Properties predicted by machine learning for real and hypothetical materials (not simulated directly)

[ML-r2SCAN+rVV10] Ca₂N/1L SnS: rigid work of separation = 2.32 J/m^2